README: all listed values are machine-learned estimates of what the stated method would give and should not be cited as calculations or measurements. Some random noise has been added.

The entry for a film of W(110) on NaF(001) (rock salt structure) with Cl at an areal density of 3.6 nm^-2 at the interface (remark: not checked against measurements) records the ML-estimated r2SCAN work of separation after relaxation as 0.07 J m-2.
ML-estimated r2SCAN predicts the separation energy per unit area (after relaxation, impurity kept on the side that minimizes the energy) for an overlayer of Ta(110) on NaCl(001) (rock salt structure) with S at a coverage of 1 ML at the buried interface (remark: not checked against measurements) to be 0.1 J m-2.
The ML-estimated r2SCAN+rVV10 value of the work of separation after relaxation for an interface holding S at a coverage of 3/4 ML between Mo(110) and CaO(110) (rock salt structure) (remark: this method failed a lab check: a work of adhesion's change between two substrates) is 0.87 J m-2.
The ML-estimated r2SCAN+rVV10 value of the work of separation (relaxed, with the impurity staying on whichever surface gives the lower energy) for LaOCl(001) (matlockite structure) coated with Nb(110), with B at a coverage of 0.78 ML at the boundary (remark: this method failed a lab check: a work of adhesion's change between two substrates) is 0.79 J m-2.
With exchange and correlation described by ML-estimated r2SCAN, the impurity-modified work of separation for NiAl(110) in contact with YF3(010) (β-YF3 structure) across an interface containing a sheet density of 7.2e14 C atoms per cm² (remark: not checked against measurements) is 0.5 J m-2.
For an overlayer of Tl(0001) on MoB2(01-12) (rhombohedral MoB2 structure) with an amount of S equivalent to 1.42 ML at the buried interface (remark: this method has passed no lab check, and failed one on pairs that react), ML-estimated r2SCAN+rVV10 gives the relaxed separation energy per unit area as about 1.08 J m-2.
Next is an interface holding H at a dose of 1.2e15 cm^-2 between In(101) and Ta-ended TaN(0001) (tungsten carbide structure) (remark: this method has passed no lab check, and failed one on pairs that react), where ML-estimated r2SCAN+rVV10 puts the work of adhesion (energy per area to part the interface into relaxed surfaces, leaving the impurity where the energy is lower) at about 1.03 J m-2.
The ML-estimated r2SCAN+rVV10 data give the relaxed separation energy per unit area for CoAl(110) deposited over 1/3 ML of F on Co-ended CoSi(111) (FeSi structure) (remark: this method has passed no lab check, and failed one on pairs that react) as 1.2 J m-2.
The ML-estimated r2SCAN+rVV10 data give the relaxed separation energy per unit area for Mo(110) on PtSi(111) (MnP structure) with a sheet density of 9.0e14 Cl atoms per cm² where the two meet (remark: this method has passed no lab check, and failed one on pairs that react) as 0.4 J m-2.
The ML-estimated r2SCAN+rVV10 value of the film-substrate work of separation (including relaxation, with the impurity remaining on the surface where it is more stable) for Al-ended Ti2AlN(0001) (211 MAX structure) covered first with 3.7e14 C atoms per square centimetre and then with Cd(0001) (remark: this method has passed no lab check, and failed one on pairs that react) is about 1.0 J m-2.
According to ML-estimated r2SCAN+rVV10, the impurity-modified work of separation for a film of W(110) on MoSi2(101) (molybdenum disilicide structure) with F impurities at 4.3e14 cm⁻² at the interface (remark: this method has passed no lab check, and failed one on pairs that react) equals 2.5 J m-2.
In the case of the Ta(110)-on-HfO2(-111) (baddeleyite structure) interface carrying an amount of B equivalent to 0.91 ML (remark: not checked against measurements), the relaxed work of adhesion from ML-estimated r2SCAN is about 0.6 J m-2.
According to ML-estimated r2SCAN+rVV10, the work of separation after relaxation for an overlayer of V(110) on YOF(0001) (rhombohedral oxyfluoride structure) with 12.1 F atoms per square nanometre at the buried interface (remark: this method failed a lab check: a work of adhesion's change between two substrates) equals 0.42 J m-2.
ML-estimated r2SCAN+rVV10 puts the relaxed work of adhesion for the W(110)/Nb2O5(111) (B-type pentoxide structure) interface after the addition of an amount of H equivalent to 1/4 ML (remark: this method failed a lab check: a work of adhesion's change between two substrates) at 1.8 J m-2.
Next is a film of Ag(111) on Ni2B(112) (CuAl2 structure) with 9.9 atoms of H per square nanometre at the interface (remark: not checked against measurements), where ML-estimated r2SCAN puts the separation energy per unit area (after relaxation, impurity kept on the side that minimizes the energy) at 1.4 J m-2.
Checked the ML-estimated r2SCAN work of separation (relaxed separated slabs minus the joined interface, per unit area, with the impurity on its preferred side) for the Pt(001)/HfO2(-111) (baddeleyite structure) interface after the addition of N at 9.2 atoms per nm² (remark: not checked against measurements) and got 0.0 J m-2.
